{"compound": "RbHfCoH6", "space_group": "F-43m", "method": "ML-DFT-r2SCAN", "remark": "without LO-TO splitting", "ω_max(Γ) [cm-1]": 1948}